Surrogate-model predictions

When P-6m2 TaN(10-11) on Fm-3m TiN(100) is calculated with surrogate r2SCAN+rVV10, the work of separation is 2.79 J/m².
We ran surrogate r2SCAN+rVV10 on a bcc Cr(100)/cubic La(100) junction and found that its work of separation is 2.12 J/m².
When a tetragonal Ta$_2$Se(001)/B2 HoRh(111) junction is calculated with surrogate r2SCAN+rVV10, the work of separation is 1.4 J/m².
When a TiSi$_2$(010) [Fddd]/L12 CuAu$_3$(111) junction is calculated with surrogate r2SCAN+rVV10, the work of separation is 2.89 J/m².
We ran surrogate r2SCAN+rVV10 on a body-centered tetragonal In(110)/orthorhombic SrSi$_6$N$_8$(100) junction (remark: this method failed a lab check: work of separation) and found that its work of separation is 1.54 J/m².
When a cubic LaNi$_2$(110)/cubic TiRu(110) junction is calculated with surrogate r2SCAN+rVV10, the work of separation is 3.72 J/m².
When a tetragonal TiGa$_3$(112)/orthorhombic Ca$_2$Sn(001) junction is calculated with surrogate r2SCAN+rVV10 (remark: this method failed a lab check: work of separation), the work of separation is 1.51 J/m².
We ran surrogate r2SCAN+rVV10 on a rock-salt TbAs(100)/tetragonal ZrO$_2$(001) junction (remark: this method failed a lab check: work of separation) and found that its work of separation is 0.84 J/m².
We ran surrogate r2SCAN+rVV10 on Fd-3m HfW2(110) on P6/mmm ScB2(10-11) and found that its work of separation is 4.35 J/m².
We ran surrogate r2SCAN+rVV10 on an oP$_{10}$-CrB$_4$(001)/orthorhombic LaGaO$_3$(110) junction (remark: this method failed a lab check: work of separation) and found that its work of separation is 1.87 J/m².
We ran surrogate r2SCAN+rVV10 on a TiN(001)/anti-anatase-type Mo$_2$N(100) stack (remark: this method has passed no lab check, and failed one on pairs that react) and found that its work of separation is 3.54 J/m².
We ran surrogate r2SCAN+rVV10 on a tetragonal CuAl$_2$(110)/hexagonal Ru(10-11) junction and found that its work of separation is 4.99 J/m².